Estimated by a model fitted to DFT

[estimated r2SCAN+rVV10] Pm-3m Na3OCl(100) on I4/mmm K2UO4(001): work of separation = 0.7 J/m²